Estimates, from a fitted model

Table. ML-estimated forbidden gap [electron volts].
La2Zr2SiO9: 5.36
Cr0.05Mo0.95Se2: 1.38
Se0.97O0.03: 1.91
RbBi3Sb4Se3S8: 1.12
FeGa2.69Al0.31: 0.40
SrGa0.2B5.8: 1.36
Na0.9Ag0.1RhO2: 1.68
K3NdP2O8: 7.23
Mg2Ge0.95P0.05: 0.76
ZnCrSe4: 0.87
RbY2AgSe4 (Cmcm): 1.88
Cu1.85Ni0.15O: 2.41
Cs3Sm4Hg3Sb3S15: 2.31
Cd0.95Mn0.05S (P6_3mc): 2.56
BaErCuTe3: 1.34
Ca2SiB2C0.07O6.93: 7.54
SbCrC2O2F6: 3.35
YHSeO5: 5.02
CsPbI0.74Cl2.26: 2.45
CuSbPbS2.08Se0.92: 1.09
AgLaGeO4: 3.34
InRu7O12: 0.52
Tb(InSe2)3: 1.00
Rb2Sr3Si6O16: 6.62